Approximate values from a learned model for materials that may not exist (not simulated directly)

amorphous Sn37Zn36Al22Ga5 oxide by ML-r²SCAN+rVV10 (remark: a learned potential made the glass) => density (d) 5.58 g/cc
amorphous Zr46Ti44La10 oxide by ML-r²SCAN+rVV10 (remark: a learned potential made the glass) => density (d) 4.96 g/cc
hafnium lead titanium oxide glass (Hf0.61Pb0.31Ti0.08O1.69) by ML-r²SCAN+rVV10 (remark: a learned potential made the glass) => density (d) 8.65 g/cc
Ta-Zr-Ge-O glass (cation ratio Ta:Zr:Ge = 79:11:10) by ML-r²SCAN+rVV10 (remark: a learned potential made the glass) => density (d) 7.01 g/cc
Ge-doped SiO2 glass (7 cation % Ge) by ML-r²SCAN+rVV10 (remark: a learned potential made the glass) => density (d) 2.31 g/cc
hafnium tantalum silicon oxide glass (Hf0.42Ta0.36Si0.22O2.18) by ML-r²SCAN+rVV10 (remark: a learned potential made the glass) => density (d) 7.06 g/cc
amorphous B61Mg15Al15Si9 oxide by ML-r²SCAN+rVV10 (remark: a learned potential made the glass) => density (d) 2.24 g/cc
amorphous Ta42Mg21Ti19La18 oxide by ML-r²SCAN+rVV10 (remark: a learned potential made the glass) => density (d) 6.38 g/cc
aluminum silicon strontium oxide glass (Al0.54Si0.34Sr0.12O1.61) by ML-r²SCAN+rVV10 (remark: a learned potential made the glass) => density (d) 2.95 g/cc
Zn-K-Nb-O glass (cation ratio Zn:K:Nb = 77:19:4) by ML-r²SCAN+rVV10 (remark: a learned potential made the glass) => density (d) 4.90 g/cc
Se-Te-Sb-As glass (28 at.% Te, 15 at.% Sb and 11 at.% As, balance Se) by ML-r²SCAN+rVV10 (remark: a learned potential made the glass) => density (d) 5.16 g/cc
Ag-Te-Ga-S glass (31 at.% Te, 6 at.% Ga and 4 at.% S, balance Ag) by ML-r²SCAN+rVV10 (remark: a learned potential made the glass) => density (d) 7.71 g/cc
tantalum aluminum lanthanum oxide glass (Ta0.68Al0.18La0.14O2.18) by ML-r²SCAN+rVV10 (remark: a learned potential made the glass) => density (d) 6.94 g/cc
Si-Al-O glass (cation ratio Si:Al = 96:4) by ML-r²SCAN+rVV10 (remark: a learned potential made the glass) => density (d) 2.22 g/cc
Y-Ta-Zr-O glass (cation ratio Y:Ta:Zr = 76:13:11) by ML-r²SCAN+rVV10 (remark: a learned potential made the glass) => density (d) 5.72 g/cc
amorphous Bi54Co46 oxynitride with 33% N by ML-r²SCAN+rVV10 (remark: a learned potential made the glass) => density (d) 7.50 g/cc
indium tungsten gallium oxide glass (In0.71W0.19Ga0.1O1.785) by ML-r²SCAN+rVV10 (remark: a learned potential made the glass) => density (d) 6.81 g/cc
(La0.67B0.33)2O3 glass by ML-r²SCAN+rVV10 (remark: a learned potential made the glass) => density (d) 5.48 g/cc
Hf21.3Al16.8O50.1N11.8 glass by ML-r²SCAN+rVV10 (remark: a learned potential made the glass) => density (d) 7.36 g/cc
indium tin tungsten gallium oxide glass (In0.41Sn0.37W0.12Ga0.1O1.865) by ML-r²SCAN+rVV10 (remark: a learned potential made the glass) => density (d) 6.68 g/cc
glassy Fe-Si-Ta (11 at.% Si and 4 at.% Ta, balance Fe) by ML-r²SCAN (remark: a learned potential made the glass) => density (d) 7.88 g/cc
glassy Ca-Ti-Cu (9 at.% Ti and 8 at.% Cu, balance Ca) by ML-r²SCAN (remark: a learned potential made the glass) => density (d) 2.05 g/cc
S-Se-Ge-Si glass (26 at.% Se, 21 at.% Ge and 12 at.% Si, balance S) by ML-r²SCAN+rVV10 (remark: a learned potential made the glass) => density (d) 2.96 g/cc
Te-P-Ge glass (28 at.% P and 11 at.% Ge, balance Te) by ML-r²SCAN+rVV10 (remark: a learned potential made the glass) => density (d) 4.94 g/cc